Properties predicted by machine learning (not simulated directly):

* CuInTe2(110) (I-42d) on top of K3NbO4(110) (I-43m): ML-r2SCAN+rVV10 (remark: this method failed a lab check) ideal work of separation (W_sep) 0.50 J/m²
* Li6VCl8 (Fm-3m): ML-r2SCAN+U (remark: without LO-TO splitting) highest-frequency Γ mode without LO–TO splitting 361 cm^-1
* non-crystalline (SiO2)0.543(B2O3)0.235(CaO)0.222: ML-r2SCAN+rVV10 (remark: a learned potential made the glass) per-atom formation energy -2.89 eV atom⁻¹
* tetragonal RbU2O6 (P4mm, tetragonal): ML-r2SCAN+U and HSE06 static dielectric constant 18.1
* Sr2Ge(100) (Pnma) on top of CuGaSe2(101) (I-42d): ML-r2SCAN+rVV10 (remark: this method failed a lab check) ideal work of separation (W_sep) 1.39 J/m²
* trigonal SrGeRuO6 (P-31c, trigonal): ML-r2SCAN hole effective mass m_p* 4.9 mₑ
* triclinic Ba3Sb2Se6(0 1 1) slab (P-1, triclinic): ML-r2SCAN surface energy 0.26 J/m²
* rhombohedral NdPd2Ag3(10-11) slab (R-3m, rhombohedral): ML-r2SCAN workfunction 3.84 eV
* monoclinic ThSiS4 (P2_1/c, monoclinic), Nb_Th defect: ML-r2SCAN with HSE06 band edges (remark: further charges may be stable) (+1/0) donor level above the valence band 1.26 eV
* Fm-3m NaI(110) on I4mm Pb2ZrTiO6(110) [perovskite (100)]: ML-r2SCAN+rVV10 with HSE06 band edges valence band offset of NaI with respect to Pb2ZrTiO6 0.68 eV
* Y3AsO3 (C2/m): ML-r2SCAN high-frequency dielectric constant 6.80
* monoclinic Y2Pt5B (Cm, monoclinic), Pt–Y exchange defect, charge: 0: ML-r2SCAN site-exchange energy for two neighboring atoms 3.42 eV